Estimated by a model fitted to DFT

ZnTe [F-43m], substitutional Zr on the Zn site next to an interstitial Co atom by surrogate HSE06 (remark: shallow levels aren't counted) → 0/-1 thermodynamic level below the CBM 0.07 eV
diamond, first-neighbour pair formed by Li occupying one C site and the Be-on-C substitution by ML-HSE06 (remark: shallow levels aren't counted) → distance of the 0/-1 level below the conduction band 2.84 eV
monoclinic ZrO2, Sc at a site normally held by Zr and Li at an interstitial site side by side by ML-estimated HSE06 (remark: shallow levels aren't counted) → ε(+1/0) measured down from the conduction band edge 4.82 eV
β-Ga2O3 [C2/m], Li on Ga's site next to interstitial Fe by ML-HSE06 (remark: shallow levels aren't counted) → charge transition level (0/-1) below the conduction band minimum 0.94 eV
θ-Al2O3 [C2/m], single P atom replacing Al with K at a site normally held by Al as its nearest neighbour by ML-estimated HSE06 (remark: shallow levels aren't counted) → distance of the +1/0 level below the conduction band 5.45 eV
4H-SiC [P63mc], single Zn atom replacing Si adjacent to the Sn_C substitutional defect by ML-predicted HSE06 (remark: shallow levels aren't counted) → 0/-1 thermodynamic level below the CBM 1.58 eV
zinc-blende AlAs [F-43m], one Zr atom in place of a host Al atom next to the N_i defect by ML-HSE06 (remark: shallow levels aren't counted) → E_C − ε(+1/0) 1.78 eV
monoclinic HfO2, Nb on the Hf sublattice immediately neighbouring Nb on the Hf sublattice by estimated HSE06 (remark: shallow levels aren't counted) → transition level below conduction band (0/-1) 1.24 eV
α-quartz SiO2, Te atom occupying an O site beside N replacing an O atom by ML-estimated HSE06 (remark: shallow levels aren't counted) → transition level below conduction band (0/-1) 3.67 eV
ZrSiO4 [I41/amd], nearest-neighbour pair of one La atom in place of a host Zr atom and F on the O sublattice by ML-HSE06 (remark: shallow levels aren't counted) → 0/-2 transition level relative to the CBM (downward) 0.74 eV
bixbyite Y2O3, Ga_Y-V_O pair by ML-HSE06 (remark: shallow levels aren't counted) → transition level below conduction band (+2/+1) 2.27 eV